Estimates for ideal, clean interfaces

Pm-3m MgAu(110) on I-42d ZnSnP2(110) by ML-r2SCAN+rVV10 (remark: this method failed a lab check: work of separation) -> work of separation per unit area 1.4 J/m²
tetragonal Sn(110)/rhombohedral MoB2(10-14) by ML-r2SCAN+rVV10 -> work of separation per unit area 1.99 J/m²
Fm-3m Co2FeAl(111) on P63/mcm Sc5Ge3(0001) by ML-r2SCAN+rVV10 -> work of separation per unit area 3.52 J/m²
Pmmn Cu3Sn(100) on P4/mmm PdHg(110) by ML-r2SCAN+rVV10 -> work of separation per unit area 1.9 J/m²
Rh(001) deposited on Ni2Si(100) by ML-r2SCAN+rVV10 (remark: this method has passed no lab check, and failed one on pairs that react) -> interface separation energy 4.39 J/m²
cubic LuRh2(111)/rhombohedral Ga2O3(10-11) by ML-r2SCAN+rVV10 (remark: this method failed a lab check: work of separation) -> work of separation per unit area 3.86 J/m²
cubic HoTl(100)/γ′-Cu3Al(100) by ML-r2SCAN+rVV10 -> work of separation per unit area 2.71 J/m²
Pm-3m CoAl(100) on I-4m2 KGa3(112) by ML-r2SCAN+rVV10 (remark: this method failed a lab check: work of separation) -> work of separation per unit area 3.44 J/m²
Ce(111) deposited on Sr-terminated SrZrO3(101) by ML-r2SCAN+rVV10 (remark: this method failed a lab check: a work of adhesion's change between two substrates) -> interface separation energy 1.27 J/m²
Ru(0001) deposited on NiGe(011) by ML-r2SCAN+rVV10 (remark: this method has passed no lab check, and failed one on pairs that react) -> interface separation energy 3.21 J/m²
tetragonal Ta2Se(001)/tetragonal Cu2ZnGeS4(001) by ML-r2SCAN+rVV10 (remark: this method failed a lab check: work of separation) -> work of separation per unit area 0.44 J/m²
Pnma LaYO3(110) on P2/c NiWO4(120) by ML-r2SCAN+rVV10 -> work of separation per unit area 1.67 J/m²
orthorhombic HfSi(210)/hexagonal Ti(10-11) by ML-r2SCAN+rVV10 -> work of separation per unit area 3.63 J/m²
Pnma LaFeO3(110) on C2/c SrGa4O7(100) by ML-r2SCAN+rVV10 -> work of separation per unit area 2.2 J/m²
orthorhombic Ru2Si(010)/cubic PbSe(100) by ML-r2SCAN+rVV10 (remark: this method failed a lab check: work of separation) -> work of separation per unit area 1.64 J/m²
orthorhombic TaVO5(010)/trigonal La2O2Se(0001) by ML-r2SCAN+rVV10 -> work of separation per unit area 0.96 J/m²
Nb(110) deposited on Ta-terminated ε-TaN-type TaN(0001) by ML-r2SCAN+rVV10 (remark: this method has passed no lab check, and failed one on pairs that react) -> interface separation energy 5.37 J/m²
Fd-3m ScNi2(111) on P41212 SiO2(101) by ML-r2SCAN+rVV10 (remark: this method failed a lab check: work of separation) -> work of separation per unit area 3.52 J/m²
Cmcm CaAg(001) on P63mc InN(11-20) by ML-r2SCAN+rVV10 (remark: this method failed a lab check: work of separation) -> work of separation per unit area 1.73 J/m²
Re(0001) on TiSi2(001) (C54 structure) by ML-r2SCAN+rVV10 (remark: this method has passed no lab check, and failed one on pairs that react) -> interface separation energy 4.31 J/m²
hexagonal K3Bi(10-10)/tetragonal CuInS2(101) by ML-r2SCAN+rVV10 -> work of separation per unit area 0.73 J/m²
tetragonal SnO2(100)/tetragonal CuAlS2(101) by ML-r2SCAN+rVV10 -> work of separation per unit area 1.35 J/m²
tetragonal CuMnAs(100)/rhombohedral ScCl3(0001) by ML-r2SCAN+rVV10 (remark: this method failed a lab check: work of separation) -> work of separation per unit area 0.32 J/m²
fcc Pt(111)/tetragonal CuInSe2(110) by ML-r2SCAN+rVV10 (remark: this method failed a lab check: work of separation) -> work of separation per unit area 1.68 J/m²